Estimated by a model fitted to DFT

With ML-estimated r2SCAN+rVV10, we obtain for I41/amd YSi2(001) on Fm-3m SnF3(100) (remark: this method failed a lab check: work of separation) a work of separation per unit area of 0.62 J/m^2.
Calculations on I4/mmm Tb2O2Te(103) with a P63/mmc Ti2GaN(0001) overlayer with ML-estimated r2SCAN+rVV10 (remark: this method failed a lab check: work of separation) yield a work of separation per unit area of 2.3 J/m^2.
Calculations on I4/mcm Ir3Si(110) with a P4/mmm MnPd(110) overlayer with ML-estimated r2SCAN+rVV10 yield a work of separation per unit area of 4.7 J/m^2.
Calculations on C2/m Zn2V2O7(110) with a P63/mmc Zn(0001) overlayer with ML-estimated r2SCAN+rVV10 (remark: this method failed a lab check: work of separation) yield a work of separation per unit area of 0.62 J/m^2.
Calculations on P-3m1 Ag2BaS2(0001) with a Fm-3m MgO(100) overlayer with ML-estimated r2SCAN+rVV10 yield a work of separation per unit area of 0.61 J/m^2.
Calculations on Cmcm YGe(010) with a Fm-3m ThP(100) overlayer with ML-estimated r2SCAN+rVV10 yield a work of separation per unit area of 2.21 J/m^2.
Calculations on P63/mmc Nb2GaC(0001) with a P63/mmc Er(0001) overlayer with ML-estimated r2SCAN+rVV10 yield a work of separation per unit area of 3.57 J/m^2.
Calculations on Fm-3m Ac(100) with a Pm-3m BaMoO3(100) overlayer with ML-estimated r2SCAN+rVV10 yield a work of separation per unit area of 2.92 J/m^2.
With ML-estimated r2SCAN+rVV10, we obtain for P4/mmm MnPd(110) with a Pm-3m SmRh(110) overlayer a work of separation per unit area of 2.91 J/m^2.
Calculations on Hf(0001) on N-terminated Ti3AlN(001) with ML-estimated r2SCAN+rVV10 (remark: this method has passed no lab check, and failed one on pairs that react) yield an interface separation energy of 3.71 J/m^2.
With ML-estimated r2SCAN+rVV10, we obtain for P-4m2 AlGaAs2(112) [zincblende (110)] with an I4mm BaSrTi2O6(100) [perovskite (110)] overlayer a work of separation per unit area of 1.21 J/m^2.
With ML-estimated r2SCAN+rVV10, we obtain for Fm-3m PbS(110) with a Fm-3m ErSb(100) overlayer (remark: this method failed a lab check: work of separation) a work of separation per unit area of 0.72 J/m^2.
With ML-estimated r2SCAN+rVV10, we obtain for P-3m1 Hf2N2S(0001) with a P63mc CdBr2(0001) [4H polytype] overlayer a work of separation per unit area of 0.24 J/m^2.
With ML-estimated r2SCAN+rVV10, we obtain for P-3m1 Nd2O2Se(0001) with an Im-3m Na(110) overlayer (remark: this method failed a lab check: work of separation) a work of separation per unit area of 0.53 J/m^2.
Calculations on P-62m Pd2Si(0001) with a Cmcm Hf3AlN(001) overlayer with ML-estimated r2SCAN+rVV10 yield a work of separation per unit area of 3.68 J/m^2.
With ML-estimated r2SCAN+rVV10, we obtain for Cu(111) on Li2CO3(001) (remark: this method failed a lab check: a work of adhesion's change between two substrates) an interface separation energy of 0.41 J/m^2.